Estimates for ideal, clean interfaces

Task: estimate the estimated r²SCAN+rVV10 result for the CuPd(110)/orthorhombic perovskite-structured calcium zirconate (001) interface (remark: this method failed a lab check: a work of adhesion's change between two substrates).
Answer: work of separation 1.24 J/m²